Learned estimates of DFT results for real and hypothetical materials:

Calculations on vanadium incorporated on the Mg sublattice in ordered Mg0.75Hg0.25Se (space group Pmn21, no. 31) (at the chemical potential limit most favorable to the defect) with ML-r2SCAN+rVV10 with HSE06 band edges (remark: further charges may be stable) yield a defect formation enthalpy with the Fermi energy at midgap of 0.83 eV.
Calculations on a H_i center in Ba4Sb6O19 (space group I23, no. 197) (at the chemical potential limit most favorable to the defect) with ML-r2SCAN with HSE06 band edges (remark: further charges may be stable) yield a defect formation enthalpy with the Fermi energy at midgap of -0.78 eV.
With an ML model of the study of a defect (r2SCAN+rVV10, against HSE06's band edges), we obtain for a F_Se center in ordered Cs2Te0.5Se0.5 (space group P4/mmm, no. 123) (remark: further charges may be stable) a ΔH_f of the defect at E_F = E_VBM + E_g/2 in its most favorable growth limit of 0.17 eV.
With ML-r2SCAN with HSE06 band edges, we obtain for Mg on Al's site in CuMgAlSe3 (space group P-1) (in the growth that favours it most) (remark: further charges may be stable) a defect formation enthalpy with the Fermi energy at midgap of -0.15 eV.
Calculations on a Rb_Al center in AlRbSiTe4 (space group I222, no. 23) (at the chemical potential limit most favorable to the defect) with ML-r2SCAN with HSE06 band edges (remark: further charges may be stable) yield a defect formation enthalpy with the Fermi energy at midgap of 2.56 eV.
Calculations on an As_P center in Ag5PS4Br2 (space group Amm2, no. 38) (at the chemical potential limit most favorable to the defect) with ML-r2SCAN+rVV10 with HSE06 band edges (remark: further charges may be stable) yield a defect formation enthalpy with the Fermi energy at midgap of 0.17 eV.
Calculations on a H_i center in MgCu2GeSeS3 (space group Cm, no. 8) with an ML model of the study of a defect (r2SCAN, against HSE06's band edges) (remark: further charges may be stable) yield a ΔH_f of the defect at E_F = E_VBM + E_g/2 in its most favorable growth limit of 1.81 eV.
With an ML model of the study of a defect (r2SCAN, against HSE06's band edges), we obtain for a Cr_Cu center in HfGaCuS4 (space group P4122, no. 91) (remark: further charges may be stable) a ΔH_f of the defect at E_F = E_VBM + E_g/2 in its most favorable growth limit of 0.10 eV.